Surrogate-model predictions

Q: What does ML-HSE06 give for an interstitial manganese atom adjacent to indium substituting for hafnium in monoclinic HfO2 (P21/c)?
A: The binding energy (positive if they attract) (between neutral defects) is 3.38 eV.